Rough figures, taken from calculations and perturbed at random

When a complex of substitutional F on the O sublattice and a Ge_Y substitution in bixbyite Y2O3 is calculated with approximate HSE06 (remark: some electrons of F_O–Ge_Y(-4) may be the host's own; the host may rearrange around F_O–Ge_Y(-4); some electrons of Ge_Y(-3) may be the host's own), the reaction energy gain for F_O(-1) + Ge_Y(-3) → F_O–Ge_Y(-4) is 0.88 eV. When N on O's site next to Ti on Hf's site in Hf0.5Zr0.5O2 in hafnia's polar orthorhombic form, with Hf and Zr in alternate (001) planes is calculated with approximate HSE06, the fixed-charge binding energy (q = +1) is 0.73 eV. We ran approximate HSE06 on interstitial H next to interstitial H in diamond cubic Si [Fd-3m] and found that its binding energy (positive if they attract) (between neutral defects) is 2.32 eV. When N on O's site next to interstitial H in monoclinic Ga2O3 is calculated with approximate HSE06, the binding energy of the pair in charge state 0 is 1.38 eV. When the 1NN complex of one Mg atom in place of a host Hf atom with a single La atom replacing Hf in monoclinic HfO2 [P21/c] is calculated with approximate HSE06, the charge-conserving binding energy for La_Hf(-1) + Mg_Hf(-2) → La_Hf–Mg_Hf(-3) is -0.14 eV. When Cu on Ga's site next to Te on As's site in zinc-blende GaAs [F-43m] is calculated with approximate HSE06, the neutral-state association energy is 1.71 eV. When the 1NN complex of Mg at a site normally held by B with C at a site normally held by N in BN [F-43m] is calculated with approximate HSE06, the binding energy (positive if they attract) (Fermi level at mid-gap) is -1.14 eV. We ran approximate HSE06 on the C_N substitutional defect with Ge on the Al sublattice as its nearest neighbour in wurtzite AlN and found that its defect-pair binding energy for C_N(-1) + Ge_Al(+1) → C_N–Ge_Al(0) is 1.74 eV. We ran approximate HSE06 on the N_O-V_O pair in crystalline InGaZnO4, with Ga and Zn ordered in rows and found that its binding energy (positive if they attract) (N_O(0) + v_O(+2) → N_O–v_O(+2)) is 0.3 eV. We ran approximate HSE06 on fluorine replacing an oxygen atom paired with a silicon vacancy in α-quartz SiO2 [P3221] (remark: v_Si(-3) may not be converged) and found that its energy released by the reaction F_O(+1) + v_Si(-3) → F_O–v_Si(-2) is 6.23 eV. We ran approximate HSE06 on substitutional As on the B site directly beside an empty B lattice site in zinc-blende BAs and found that its binding energy, neutral complex from neutral partners is 2.37 eV. We ran approximate HSE06 on Al on Zn's site next to Cl on S's site in zinc-blende ZnS [F-43m] (remark: the host may rearrange around Al_Zn–Cl_S(0)) and found that its charge-conserving binding energy for Al_Zn(+1) + Cl_S(+1) + 2 e⁻ → Al_Zn–Cl_S(0) is 0.71 eV.